| compound | symmetry | method | ε_2^inter(1.25 eV) |
|---|---|---|---|
| NiRu3As4 | Pm, #6 | ML-r²SCAN | 22.8 |
| Ba3Al13Ag3Pd4 | Cmmm | ML-r²SCAN | 23.1 |
| Y9In3Ru7Rh | P4mm, #99 | ML-r²SCAN | 22.4 |
| La2Pd3AgSi4 | P-4m2, #115 | ML-r²SCAN | 17.4 |
| Pt2Ag4Sn3 | C2/m | ML-r²SCAN | 29.6 |
| Pt3Ir2 | P-6 | ML-r²SCAN | 49.9 |
| Pd2Ru3Ge5 | Ibam, #72 | ML-r²SCAN | 25.4 |
| Y3RhB7 | Cmcm, #63 | ML-r²SCAN | 17.6 |
| BiCuNiO4 | Imma, #74 | ML-r²SCAN | 5.22 |
| In2ZrPd9 | P4/mmm, #123 | ML-r²SCAN | 20.9 |
| Th2Rh3Ge5 | Ibam, #72 | ML-r²SCAN | 22.9 |
| Sr4Y4MgZr2InSe2 | P1 | ML-r2SCAN+rVV10 | 21.2 |
| Y3Ni2IrAl3 | P-62m, #189 | ML-r²SCAN | 22.7 |
| TaIrGe | P-62m, #189 | ML-r²SCAN | 24.0 |
| Y4SbAs2P | P2/m, #10 | ML-r2SCAN+rVV10 | 10.5 |
| La2Ni4PtSi | I-42m, #121 | ML-r²SCAN | 34.9 |
| Ca2Ir3Pd7Rh9 | P1, #1 | ML-r²SCAN | 53.2 |
| Cu3Ag2Zn4 | C2/m, #12 | ML-r²SCAN | 5.15 |
| Zr5Ru6In | Immm | ML-r²SCAN | 26.1 |
| WGe2Ir | P4/mmm, #123 | ML-r²SCAN | 26.7 |
| Fe2BGa | P4/mmm, #123 | ML-r²SCAN | 23.3 |
| Ga3Fe2As | I-42m, #121 | ML-r²SCAN | 27.4 |
| CaNi2Ga9 | P6/mmm, #191 | ML-r²SCAN | 49.2 |
| MgZrZn17 | R3m | ML-r²SCAN | 42.6 |